Machine-learning estimates, not calculations

{"compound": "R-3m PdCoO2(01-15) on P4/mmm K2PtCl4(001)", "method": "ML-r2SCAN+rVV10", "remark": "this method failed a lab check: work of separation", "W_sep [J/m2]": 0.8}
{"compound": "NbRu(110) [P4/mmm]/Pd(110) [Fm3̄m] junction", "method": "ML-r2SCAN+rVV10", "W_sep [J/m2]": 4.74}
{"compound": "V₂B₃(111) [Cmcm]/Co₂MnGa(100) [Fm3̄m] junction", "method": "ML-r2SCAN+rVV10", "W_sep [J/m2]": 4.63}
{"compound": "Cs₂TeBr₆(100) [Fm3̄m]/Cu₂ZnSnS₄(100) [I4̄] junction", "method": "ML-r2SCAN+rVV10", "W_sep [J/m2]": 0.17}
{"compound": "Pt₂Si₃(0001) [P6₃/mmc]/Ti₅Si₄(100) [P4₁2₁2] junction", "method": "ML-r2SCAN+rVV10", "W_sep [J/m2]": 3.35}
{"compound": "Zn(0001) [P6₃/mmc]/K₂SO₄(100) [Pnma] junction", "method": "ML-r2SCAN+rVV10", "remark": "this method failed a lab check: work of separation", "W_sep [J/m2]": 0.26}
{"compound": "Sc₂C(0001) [P3̄m1]/Nb₄O₅(201) [P4₂/nmc] junction", "method": "ML-r2SCAN+rVV10", "W_sep [J/m2]": 3.1}
{"compound": "TiGa₃(112) [I4/mmm]/ScB₁₂(100) [Fm3̄m] junction", "method": "ML-r2SCAN+rVV10", "W_sep [J/m2]": 3.21}
{"compound": "Fm-3m Co2MnAl(100) on Im-3 IrP3(100)", "method": "ML-r2SCAN+rVV10", "remark": "this method failed a lab check: work of separation", "W_sep [J/m2]": 3.36}
{"compound": "Im-3m K(110) on R-3m Sb(01-15)", "method": "ML-r2SCAN+rVV10", "W_sep [J/m2]": 1.01}
{"compound": "LaCd(110) [Pm3̄m]/ZrIr₃(111) [Pm3̄m] junction", "method": "ML-r2SCAN+rVV10", "W_sep [J/m2]": 3.27}
{"compound": "CaS(100) [Fm3̄m]/CuInS₂(110) [I4̄2d] junction", "method": "ML-r2SCAN+rVV10", "W_sep [J/m2]": 0.44}